Task: estimate the ML-r²SCAN result for a single tantalum impurity atom in Er [Im-3m].
Answer: dissolution energy from the elemental solute 1.31 eV

Q: What does ML-HSEsol give for Y2SrGeO6 [Fm-3m]?
A: The predicted energy gap is 5.33 eV.

Q: What does ML-HSE06 give for a-La–Si–Mg–O (27.6 at.% La, 7.5 at.% Si, 4.3 at.% Mg and 60.6 at.% O) (remark: a learned potential made the glass)?
A: The predicted electronic band gap taking tail states into account is 5.11 eV.

Task: estimate the ML-r²SCAN result for Hf8Mg7ZrAg8Pd8 [C2/m].
Answer: bare plasma frequency ωpl 3.07 eV

Task: estimate the ML-r2SCAN on a learned potential's paths result for Mo vacancy hopping in AgTaMoO6 [P-31c] (ion charge: 2, path: the easiest).
Answer: barrier height for migration 2.24 eV

Task: estimate the ML-r²SCAN result for La3NTe3 [C2/m].
Answer: predicted energy gap 1.34 eV

Task: estimate the ML-r2SCAN+rVV10 result for AlAs (100) on a GdScO3 (100) substrate (remark: this method failed a lab check).
Answer: work per unit area to separate the interface into two free surfaces 1.64 J/m2

Q: What does ML-PBEsol give for Al10Zn5Pt12 [P42/mcm]?
A: The bulk resistivity at room temperature is 14.6 μΩ cm.

Task: estimate the ML-r²SCAN result for a single tungsten impurity atom in α-Ta.
Answer: dissolution energy from the elemental solute -0.17 eV

Q: What does ML-r2SCAN+rVV10 with HSE06 band edges give for RbAlF4 (001) covered by WN (0001), fit 2 (remark: this method failed a lab check)?
A: The n-type SBH is 5.58 eV.

Task: estimate the ML-r²SCAN result for LaRhIn2 [Cmcm].
Answer: bare plasma frequency ωpl 3.75 eV

Q: What does ML-r²SCAN give for the (100) SrNi2(RhO3)2 surface [I4/mcm] (from the bulk band edges)?
A: The IP is 4.29 eV.